Surrogate-model predictions

| compound | symmetry | case | method | remark | result |
|---|---|---|---|---|---|
| monoclinic HfO2 | - | Mn_i defect and Nb occupying one Hf site on neighbouring sites | ML-estimated HSE06 | shallow levels aren't counted | depth of the -1/-2 level below the CBM 0.86 eV |
| molybdenite (MoS2) | P63/mmc | copper interstitial beside aluminum on the molybdenum site | ML-predicted HSE06 | - | binding energy (positive if they attract) (Al_Mo(-2) + Cu_i(+1) → Al_Mo–Cu_i(-1)) 1.24 eV |
| monoclinic ZrO2 | - | Ga_O substitution beside C at a Zr site | estimated HSE06 | - | binding energy for C_Zr(0) + Ga_O(-2) → C_Zr–Ga_O(-2) 2.94 eV |
| bulk hexagonal BN | - | Nb_B-W_B complex | ML-estimated HSE06 | - | binding energy of the complex formed via Nb_B(0) + W_B(-1) → Nb_B–W_B(-1) 1.83 eV |
| β-Si3N4 | - | substitutional Sn on the Si sublattice beside a P_N substitution | surrogate HSE06 | - | binding energy (positive if they attract) (P_N(0) + Sn_Si(0) → P_N–Sn_Si(0)) 0.18 eV |
| zinc-blende GaAs | - | Mg on Ga's site next to interstitial Ni | ML-estimated HSE06 | - | fixed-charge binding energy (q = +1) 0.83 eV |
| germanium | - | complex of molybdenum in place of one germanium atom and interstitial oxygen | ML-predicted HSE06 | - | binding energy (positive if they attract) (between neutral defects) 0.33 eV |
| wurtzite AlN | - | Si_N substitutional defect adjacent to the La_Al substitutional defect | ML-predicted HSE06 | shallow levels aren't counted | +5/+4 thermodynamic level (from VBM) 0.27 eV |